Machine-learning estimates, not calculations

At the ML-predicted HSE06 level, the Si_Ga substitutional defect as a nearest neighbour of the Mn_i defect in zinc-blende GaSb shows a neutral-state association energy of 0.22 eV.
According to estimated HSE06, a N interstitial beside Al on the Ga site in β-Ga2O3 has an energy gain upon Al_Ga(0) + N_i(-1) → Al_Ga–N_i(-1) of 0.14 eV.